# Predictions of a model fitted to DFT for known or invented materials (not simulated directly)

ML-r²SCAN+rVV10 run on AuPd3Te8 (space group C2/m) finished: rms Fermi velocity = 6.9 ×10⁵ m/s
ML-r²SCAN+rVV10 run on Be2AlHg2Te6Au (space group #5) finished: distance to the next conduction band = 0.3 eV